Machine-learning estimates, not calculations

- diamond cubic Si (Fd-3m), Pd on Si's site next to Te on Si's site: ML-HSE06 (remark: shallow levels aren't counted) E(+1/0) - E_VBM 0.69 eV
- ferroelectric orthorhombic HfO₂, complex of interstitial F and interstitial H: ML-estimated HSE06 (remark: shallow levels aren't counted) E(0/-2) - E_VBM 4.22 eV